Learned estimates of DFT results for materials that may not exist

formula, symmetry, method, remark, result
S₁₂UY₆, "P-3m1, trigonal", ML-r2SCAN + SOC, -, spin-orbit-induced spin splitting in the conduction band 0.0 meV
amorphous Ge41Sn16Si10Te33, -, ML-r2SCAN+rVV10, a learned potential made the glass, average CN 3.3
AlAs₃Mg₃, "Pnma, orthorhombic", ML-HSE06, -, optical anisotropy Δn 0.111
C₁₂H₈Cl₂B₄Ni, "Fdd2, orthorhombic", ML-r2SCAN+rVV10 shifted to the HSE06 gap, -, lowest photon energy with direct absorption coefficient α_dir ≥ 1 μm⁻¹ 3.02 eV